Approximate values: calculated results with some random noise added.

At the approximate HSE level, the energy change on moving from the main interface site to an interstitial site in the bulk of silicon for Na in an interfacial interstitial site of the Si0.5Ge0.5/Si(001) heterostructure (sheet concentration of 1.69×10¹⁴ atoms/cm²) (remark: the alloy is an ordered stand-in) is about 0.18 eV.
Checked the approximate HSE ΔE (substituting for Ga in bulk GaAs, relative to the main interface site) for B in place of Al or Ga at the interface of AlAs on GaAs(001) (1.56×10¹⁴ per cm²) and got 0.00 eV.
The E(P site, 6th atomic layer of InP) − E(main interface site) for Se in place of As or P at the interface of In0.5Al0.5As on InP(001) (1.43×10¹⁴ per cm²), according to approximate r²SCAN, is 0.0 eV.
Within approximate HSE, the ΔE (interstitial in In0.5Al0.5As interior minus main interface site) for the copper interstitial at the interface between In0.5Al0.5As and the In0.5Ga0.5As(001) substrate (sheet concentration of 1.44×10¹⁴ atoms/cm²) comes to about 0.01 eV.
The ΔE (substituting for Ga in bulk GaN, relative to the main interface site) that approximate HSE assigns to Mg in place of Al or Ga at the interface of Al0.25Ga0.75N on GaN(0001) (2.85×10¹⁴ per cm²) is about 0.01 eV.
With exchange and correlation described by approximate HSE, the ΔE (substituting for Si in bulk Si0.5Ge0.5, relative to the main interface site) for Be incorporated on Ge or Si sites at the boundary between the Si0.5Ge0.5 layer and the underlying Si(111) (sheet concentration of 1.95×10¹⁴ atoms/cm²) (remark: the alloy is an ordered stand-in) is about -0.07 eV.
Approximate r²SCAN predicts the energy difference ΔE (Ga site in the 2nd In0.5Ga0.5As atomic plane minus main interfacial site) for an interfacial Zn impurity occupying the Al, Ga or In site in the In0.5Al0.5As-on-In0.5Ga0.5As(001) heterostructure (sheet concentration of 1.44×10¹⁴ atoms/cm²) to be 0.00 eV.
Note on Mg incorporated on Ge or Si sites at the boundary between the Si0.5Ge0.5 layer and the underlying Si(001) (sheet concentration of 1.69×10¹⁴ atoms/cm²) (remark: the alloy is an ordered stand-in): substitutional impurity energy in the third atomic plane of silicon, referenced to the principal interface site with approximate r²SCAN is 0.37 eV.
The table lists the approximate r²SCAN energy difference ΔE (Ga site in the 2nd GaAs atomic plane minus main interfacial site) for substitutional Be on the Al or Ga site at the Al0.5Ga0.5As/GaAs(001) heterointerface (sheet concentration of 1.56×10¹⁴ atoms/cm²) as about 0.08 eV.
The approximate HSE result for the ΔE (substituting for P in bulk InP, relative to the main interface site) of substitutional N on the As or P site at the In0.5Al0.5As/InP(001) heterointerface (sheet concentration of 1.43×10¹⁴ atoms/cm²) is 0.33 eV.
With the approximate HSE functional, the ΔE (substituting for Si in bulk Si0.25Ge0.75, relative to the main interface site) for Ge on (001)-oriented Si0.25Ge0.75 with Sn occupying Ge or Si lattice sites at the interface (sheet concentration of 1.59×10¹⁴ atoms/cm²) (remark: the alloy is an ordered stand-in) works out to about 0.0 eV.
Going by approximate HSE, the energy change on moving from the main interface site to an interstitial site in the bulk of silicon for interstitial Cl at the Si/Si0.75Ge0.25(001) interface (sheet concentration of 1.66×10¹⁴ atoms/cm²) (remark: the alloy is an ordered stand-in) should be about 0.07 eV.
